Estimated by a model fitted to DFT

At the ML-predicted r2SCAN+rVV10 level, the BaZrO₃(100) [Pm-3m]/MgGeP₂(001) [I-42d] interface shows an ideal work of separation (W_sep) of 1.29 J m-2.
According to ML-predicted r2SCAN+rVV10, the PdHg(110) [P4/mmm]/TaTe₄(100) [P4/mcc] interface has an ideal work of separation (W_sep) of 0.92 J m-2.
According to ML-predicted r2SCAN+rVV10, La(111)/rutile-type GeO₂(110) (remark: this method failed a lab check: a work of adhesion's change between two substrates) has a separation work of 2.76 J m-2.
At the ML-predicted r2SCAN+rVV10 level, the Nb₃B₂(100) [P4/mbm]/Tc(10-10) [P6₃/mmc] interface shows an ideal work of separation (W_sep) of 5.29 J m-2.
According to ML-predicted r2SCAN+rVV10, the CuAu₃(100) [Pm-3m]/GaAs(100) [F-43m] interface (remark: this method failed a lab check: work of separation) has an ideal work of separation (W_sep) of 1.98 J m-2.
According to ML-predicted r2SCAN+rVV10, I4/mmm Gd2BiO2(001) on I4/mmm MoSi2(001) has an ideal work of separation (W_sep) of 2.57 J m-2.
At the ML-predicted r2SCAN+rVV10 level, the W₂B(211) [I4/mcm]/BaNbO₃(100) [Pm-3m] interface shows an ideal work of separation (W_sep) of 2.66 J m-2.
At the ML-predicted r2SCAN+rVV10 level, Al(111) on TiSi(001) (FeB structure) (remark: this method has passed no lab check, and failed one on pairs that react) shows a separation work of 2.3 J m-2.
According to ML-predicted r2SCAN+rVV10, P-421c Pd4Se(110) on P4/nmm CaHI(001) (remark: this method failed a lab check: work of separation) has an ideal work of separation (W_sep) of 0.71 J m-2.
According to ML-predicted r2SCAN+rVV10, the BaTe₂(100) [I4/mcm]/Ag₂BaS₂(0001) [P-3m1] interface has an ideal work of separation (W_sep) of 0.71 J m-2.
According to ML-predicted r2SCAN+rVV10, the Cu₃NbSe₄(100) [P-43m]/NdS₂(010) [P2₁/c] interface has an ideal work of separation (W_sep) of 0.97 J m-2.
At the ML-predicted r2SCAN+rVV10 level, the FePt(001) [P4/mmm]/LiAlSi(100) [F-43m] interface (remark: this method failed a lab check: work of separation) shows an ideal work of separation (W_sep) of 4.01 J m-2.